Machine-learning estimates, not calculations

Compound, Theory, Remark, Work of separation per unit area [J/m^2]
cubic DyH2(110)/monoclinic InTaO4(110) stack, ML-predicted r²SCAN+rVV10, this method failed a lab check: work of separation, 2.66
cubic RuAl(100)/hexagonal Sr(10-10) stack, ML-predicted r²SCAN+rVV10, -, 2.63